Rough figures, taken from calculations and perturbed at random

approximate HSE06 run on c-silicon, (Se_Si + Niᵢ) complex finished: E_bind for (Se_Si-Niᵢ)⁺¹ formed from Se_Si⁺¹ + Niᵢ⁰ (positive means attraction) = -0.2 eV
approximate HSE06 run on 4H-SiC (P63mc), Mg on Si's site next to a vacancy of Si (remark: Mg_Si–v_Si(0) can rearrange into a lower defect; Mg_Si–v_Si(-1) can rearrange into a lower defect; the host may rearrange around Mg_Si–v_Si(-1); Mg_Si–v_Si can rearrange into a lower defect) finished: (0/-1) acceptor level above the valence band = 1.2 eV
approximate HSE06 run on monoclinic HfO2 (P21/c), S on O's site (remark: the host may rearrange around S_O(+6); S_O(+6) may not be converged) finished: (+6/+4) transition level below the conduction band = 4.57 eV
approximate r2SCAN run on ordered Si₀.₅Ge₀.₅ (F4̄3m, No. 216), interstitial Zr diffusion, ordered zinc-blende, neutral, unpaired electrons: 2 finished: energy barrier for three-dimensional migration = 2.22 eV
approximate HSE06 run on 2H-tungsten disulfide, (Mo_W + V_W) complex (remark: Mo_W–v_W(-3) may not be converged; v_W(-3) may not be converged) finished: E_bind for (Mo_W-V_W)⁻³ formed from Mo_W⁰ + V_W⁻³ (positive means attraction) = -0.11 eV
approximate HSE06 run on alpha-alumina (R3̄c, No. 167), (Cl_O + Oᵢ) complex (remark: Cl_O–O_i(+5) can rearrange into a lower defect; Cl_O–O_i(+5) has rearranged away from the named sites; Cl_O–O_i(+5) may not be converged) finished: (+5/+2) transition level above the valence band = -0.34 eV
approximate HSE06 run on zinc-blende GaP (F-43m), Te on P's site next to a vacancy of P (remark: Te_P–v_P can rearrange into a lower defect; v_P can rearrange into a lower defect) finished: E_bind for neutral pair from neutral constituents (positive means attraction) = 1.91 eV
approximate r2SCAN run on zinc selenide (F4̄3m, No. 216), Cl–vacancy pair moving on the Se sublattice, zinc-blende, +3 charge state (remark: The guest and the vacancy have formal charges of one sign, so they may repel, and be kept together only by the definition) finished: energy barrier for three-dimensional migration = 1.29 eV
approximate HSE06 run on HfZrO4 (Pc), Ta on Hf's site next to a vacancy of Zr, an ordered alloy (remark: Ta_Hf–v_Zr can rearrange into a lower defect) finished: (-1/-3) transition level below the conduction band = 3.78 eV
approximate HSE06 run on zircon-type hafnium silicate, (F_O + F_O) complex finished: E_bind for Fermi level at the valence band maximum (positive means attraction) = -0.29 eV
approximate HSE06 run on InGaZnO4 (P2/m), Al on Ga's site next to interstitial F, an ordered alloy (remark: Al_Ga–F_i can rearrange into a lower defect; F_i can rearrange into a lower defect) finished: E_bind for (Al_Ga-Fᵢ)⁰ formed from Al_Ga⁰ + Fᵢ⁰ (positive means attraction) = 0.12 eV
approximate HSE06 run on wurtzite gallium nitride, (Sc_Ga + V_N) complex finished: (+1/0) donor level above the valence band = 2.1 eV
approximate HSE06 run on quartz (silica) (P3₂21, No. 154), (C_O + Hf_Si) complex (remark: C_O–Hf_Si(-1) has rearranged away from the named sites) finished: (0/-1) acceptor level above the valence band = 3.72 eV
approximate HSE06 run on beta-silicon nitride (P6₃/m, No. 176), (B_Si + Hᵢ) complex finished: E_bind for (B_Si-Hᵢ)⁻² formed from B_Si⁻¹ + Hᵢ⁻¹ (positive means attraction) = -0.49 eV
approximate r2SCAN run on titanium disilicide (Fddd, No. 70), Ge–vacancy pair moving on the Si sublattice, C54 finished: migration barrier along [3 1̄ 0] = 0.83 eV
approximate HSE06 run on B3 aluminum arsenide, (Be_Al + Be_Al) complex finished: (-1/-2) double acceptor level above the valence band = 0.28 eV
approximate r2SCAN run on boron nitride (F4̄3m, No. 216), interstitial P diffusion, zinc-blende, +1 charge state (remark: At the highest saddle the closed shell isn't the lowest electronic state) finished: energy barrier for three-dimensional migration = 3.98 eV
approximate HSE06 run on hexagonal lanthanum oxide (P3̄m1, No. 164), (Al_La + Al_La) complex finished: E_bind for (Al_La-Al_La)⁰ formed from Al_La⁰ + Al_La⁰ (positive means attraction) = 0.07 eV
approximate HSE06 run on molybdenum disulfide (P6₃/mmc, No. 194), interstitial O diffusion, bulk 2H, neutral finished: E_m in the (0 0 1) plane = 1.46 eV
approximate HSE06 run on disilicon dinitride oxide (Cmc2₁, No. 36), (Al_Si + B_Si) complex finished: E_bind for (Al_Si-B_Si)⁰ formed from Al_Si⁰ + B_Si⁰ (positive means attraction) = 0.92 eV
approximate HSE06 run on rock-salt magnesium oxide, (B_Mg + V_O) complex (remark: B_Mg–v_O can rearrange into a lower defect) finished: E_bind for (B_Mg-V_O)⁺¹ formed from B_Mg⁺¹ + V_O⁰ (positive means attraction) = 0.27 eV
approximate r2SCAN run on ordered In₀.₅Ga₀.₅As (P4̄m2, No. 115), interstitial Pt diffusion, ordered zinc-blende, neutral finished: energy barrier for three-dimensional migration = 0.4 eV
approximate HSE06 run on monoclinic gallium oxide, (Si_Ga + Sn_Ga) complex finished: E_bind for (Si_Ga-Sn_Ga)⁺² formed from Si_Ga⁺¹ + Sn_Ga⁺¹ (positive means attraction) = -0.44 eV
approximate HSE06 run on zinc-blende GaSb (F-43m), Be on Ga's site next to a vacancy of Ga (remark: at or just beyond a band edge in HSE06) finished: (-3/-4) transition level above the valence band = 0.32 eV